crystal	theory	remark	electron barrier from the first layer into the second [eV]
GaAs/In0.0625Al0.9375As heterostructure, (001) orientation, at the in-plane lattice constant of InP	ML-HSE06+SOC	this method failed a lab check	0.4
AlP/In0.125Al0.875As heterostructure, (110) orientation, at the in-plane lattice constant of GaP	ML-HSE06+SOC	this method failed a lab check	-0.1
InAs0.75P0.25/Al0.0625Ga0.9375Sb heterostructure, (001) orientation, at the in-plane lattice constant of AlSb	ML-HSE06+SOC	this method failed a lab check	0.7
Si0.09375Ge0.90625/Si0.96875Ge0.03125 heterostructure, (001) orientation, at the in-plane lattice constant of Si0.25Ge0.75	ML-HSE06+SOC	this method failed a lab check	-0.7
InAs/In0.25Al0.75Sb heterostructure, (001) orientation, at the in-plane lattice constant of GaSb	ML-HSE06+SOC	this method failed a lab check	1.4
Hg0.6875Mg0.3125Te/Cd0.875Mg0.125Se0.375Te0.625 on CdTe(110)	ML-HSE06+SOC	this method failed a lab check	0.3
In0.125Ga0.875P/In0.1875Al0.8125As0.3125P0.6875 on InP(001)	ML-HSE06+SOC	this method failed a lab check	0.1
ZnSe/Si0.84375Ge0.15625 on Ge(110)	ML-HSE06+SOC	this method failed a lab check	-0.3
In0.625Ga0.375P/In0.8125Al0.1875P heterostructure, (001) orientation, at the in-plane lattice constant of InAs	ML-HSE06+SOC	this method failed a lab check	0.2
AlAs0.6875P0.3125/AlP heterostructure, (001) orientation, at the in-plane lattice constant of AlAs	ML-HSE06+SOC	this method failed a lab check	-0.3
Si0.6875Ge0.21875Sn0.09375/ZnSe0.6875Te0.3125 on Si0.25Ge0.75(001)	ML-HSE06+SOC	this method failed a lab check	0.3
In0.3125Ga0.6875As/Al0.375Ga0.625As0.6875Sb0.3125 heterostructure, (001) orientation, at the in-plane lattice constant of GaAs	ML-HSE06+SOC	this method failed a lab check	0.6